Estimates, from a fitted model

Columns: ML-estimated lattice constant a [angstroms]; ML-estimated atomic volume [Å³]
Cd2As4Hg7Br6 (Pa-3, #205): 11.6 27.8
CrSr3HN3 (P63/m, #176): 8.1 16.74
V3KH6Se2O14 (R-3m, #166): 7.4 11.25
Mg13Cs (Fm-3c, #226): 11.5 26.6
CuGaK (P4/nmm, #129): 4.45 27.0
Sr2FeSi2O7 (P-421m): 8.1 14.05
Mg0.04Be2.96N2 (Ia-3, #206): 8.8 6.87
Li0.2Ca0.2Cd0.8P2 (I4122, #98): 9.1 21.1